I3 K1 in #62 was studied in ML-r²SCAN+rVV10 (remark: without LO-TO splitting), where its ω_max(Γ) equals 157 cm^-1.

a (011)-oriented Cl5 K1 N1 O1 Os1 surface in #11 was studied in ML-r2SCAN, where its surface energy equals 0.07 J/m2.

Ca2 Ge4 Sm3 in #2 was studied in ML-r2SCAN, where its formation energy from the elements equals -0.87 eV/atom.

A vanadium atom occupying an yttrium lattice site in Ag1 Au1 Cu1 Te6 Y3 in #143 was studied in ML-HSE06 (remark: further charges may be stable), where its E(0/−1) - E_VBM equals 0.18 eV.

K3 O8 Ta2 Y1 in #1 was studied in ML-r2SCAN, where its predicted band gap Eg equals 4.27 eV.

Within ML-HSE06, non-crystalline Al0.72Si0.28O1.36N0.19 (remark: a learned potential made the glass) is found to have a predicted bandgap with tail states of 4.61 eV.

a (10-12)-oriented C3 Cr1 Mo2 surface in #194 was studied in ML-r2SCAN, where its work function equals 4.50 eV.

Within ML-r²SCAN+rVV10, a CaCO3(0001) [R-3c]/MgF2(101) [P4_2/mnm] junction (remark: this method failed a lab check) is found to have a work of separation (WoS) of 0.83 J/m2.

The (110) surface of Nb2HfIn in Fm-3m was studied in ML-r2SCAN, where its work function equals 4.35 eV.

a (010)-oriented S3 Tl2 surface in #9 (from the bulk band edges) was studied in ML-HSE06, where its VBM depth below vacuum equals 4.95 eV.

non-crystalline Ge24Sb23Te53 (at.%) was studied in ML-r²SCAN with HSE06's shift (remark: a learned potential made the glass; this method failed a lab check), where its predicted optical gap E_opt from Tauc extrapolation equals 0.51 eV.

Within ML-r²SCAN+U+rVV10, Br12 Hf2 Ta1 V1 in #43 is found to have an electron effective mass of 6.7 m₀.

Be4 Ga1 Mg1 P5 Sr1 in #156 was studied in ML-r2SCAN, where its formation energy from the elements equals -0.63 eV/atom.

a (221)-oriented C4 Fe1 surface in #127 was studied in ML-r2SCAN, where its work function equals 4.55 eV.

Within ML-r2SCAN, Co4 In3 Mn8 Pt1 in #160 is found to have a ħω_p of 2.96 eV.

Within ML-r2SCAN, ScMnGe in P4/nmm is found to have a shear elastic modulus of 63 GPa.